Approximate values from a learned model for materials that may not exist

We ran ML-DFT-HSE06 on Ti19N20 (space group P-1) and found that its estimated band gap is 0.00 eV.
When Ag₄GaAl (space group P1̄) is calculated with ML-DFT-r2SCAN, the estimated band gap is 0.00 eV.
When P21/m HfS3(001) on Fd-3m Ge(100), fit 3 is calculated with ML-r²SCAN+rVV10 with HSE06 band edges, the valence offset (film less substrate) is -1.39 eV.
When Sr2Cu4Al5 (space group Cmmm) is calculated with ML-DFT-r2SCAN, the plasma frequency is 4.07 eV.
We ran ML-DFT-r2SCAN on the NbAu₂/indium phosphide (100) contact and found that its interface energy is 0.88 J/m².
We ran ML-DFT-r2SCAN on Nb₃W₁₃(011) (space group Amm2) and found that its surface energy is 3.60 J/m².
When Mg₈SnGe₃As₈ (space group P3̄m1) is calculated with ML-DFT-r2SCAN, the estimated band gap is 0.05 eV.
We ran ML-r²SCAN+rVV10 with HSE06 band edges on a film of tetragonal SrAu₂O₄(112) on Ag₂MgGeSe₄(001) (I4̄2m) and found that its valence offset (film less substrate) is -1.20 eV.
When cobalt(II) chromite(100) (space group Fd3̄m) (from the bulk band edges) is calculated with ML-DFT-HSE06, the ionization potential is 5.80 eV.
When an amorphous SiO₂/HfO₂ stack with an oxide layer whose cations are 50% barium and 50% gadolinium is calculated with ML-DFT-r2SCAN (remark: a learned potential made the glass; this method failed a lab check; the HfO2 is largely crystalline), the threshold shift is -0.970 V.
We ran ML-r²SCAN+rVV10 on a single Sc ↔ Se site swap in ScTi₂Se₇ (space group P3̄m1) (charge: 0) and found that its energy to exchange two nearby atoms is 2.09 eV.
We ran ML-DFT-r2SCAN on Ge₄SbAs₇(211) (space group Pmc2₁) (from the bulk band edges) and found that its ionization potential is 4.96 eV.
We ran ML-DFT-r2SCAN on the YCu₂/aluminum nitride (0001) contact and found that its interface energy is 1.34 J/m².
We ran ML-DFT-HSE06 on BaSr(SO3)2 (space group C2/c) and found that its estimated band gap is 5.94 eV.
We ran ML-r²SCAN+rVV10 on the cadmium(0001)/scandium oxide (110) interface (remark: this method failed a lab check) and found that its work of separation is 0.69 J/m².
When MgHfN₂ (space group I4₁/amd) is calculated with ML-HSEsol, the static dielectric constant is 39.2.
We ran ML-r²SCAN with hybrid band edges on the interface between Al₀.₇Ga₀.₃O₁.₂₉N₀.₁₄ and Si₃Ge (remark: a learned potential made the glass; this method failed a lab check) and found that its electron barrier is 0.87 eV.
When SmScGeSi₂(010) (space group Cmcm) is calculated with ML-RPBE, the adsorption energy of C by RPBE is 2.83 eV.
When InGa₃O₆ (space group P2₁/c) is calculated with ML-DFT-r2SCAN, the bulk modulus is 171 GPa.
We ran ML-r²SCAN+rVV10 on monolayer ZrSe2 on NbC(100) and found that its unrelaxed work of separation is 0.95 J/m².
We ran ML-HSE06 + SOC on Si0.75Ge0.25/In0.1875Al0.75Ga0.0625As on GaAs(001) (remark: this method failed a lab check) and found that its hole barrier from the first layer into the second is 0.38 eV.
When manganese ditelluride (space group Pnnm) is calculated with ML-DFT-r2SCAN, the resistivity at 300 K is 69 μΩ cm.
We ran ML-DFT-r2SCAN on amorphous Si–Mg–La–O–N (22.1 at.% Si, 17.4 at.% Mg, 3 at.% La, 40.2 at.% O and 17.2 at.% N) (remark: a learned potential made the glass) and found that its estimated gap with tail states is 3.27 eV.
When Hf₂Co₃Zr (space group P3̄m1) is calculated with ML-DFT-r2SCAN, the plasma frequency is 3.91 eV.
When amorphous SiO2/HfO2 with an oxide layer of 50% Ba and 50% Li is calculated with ML-DFT-r2SCAN (remark: a learned potential made the glass; this method failed a lab check; the HfO2 is largely crystalline), the threshold shift is -1.199 V.
When NaGaTe₂ (space group C2/c) is calculated with ML-r²SCAN+rVV10, the shear modulus is 10.8 GPa.
When SnRuSbO₆ (space group P4₂nm) is calculated with ML-DFT-r2SCAN, the hole mass is 6.7 m_e.
When the (101̄1) facet of RbGdO(HfO₃) (space group P6̄2m) is calculated with ML-r²SCAN+rVV10, the ionization potential is 4.50 eV.
We ran ML-DFT-r2SCAN on Mg2Sc3TiS8 (space group R-3m) and found that its hole mass is 6.9 m_e.
We ran ML-DFT-r2SCAN on amorphous Zn–La–B–O–N (33 at.% Zn, 13.7 at.% La, 4.1 at.% B, 28.6 at.% O and 20.7 at.% N) (remark: a learned potential made the glass) and found that its static dielectric constant is 18.7.
When GaAs0.125Sb0.875/In0.0625Ga0.9375As0.875P0.125 on GaAs(001) is calculated with ML-HSE06 + SOC (remark: this method failed a lab check), the electron barrier from the first layer into the second is -0.18 eV.
When amorphous Ti–Hf–Lu–O (27 at.% Ti, 4.4 at.% Hf, 2.4 at.% Lu and 66.3 at.% O) is calculated with ML-r²SCAN with HSE06's shift (remark: a learned potential made the glass; this method failed a lab check), the estimated Tauc gap is 4.09 eV.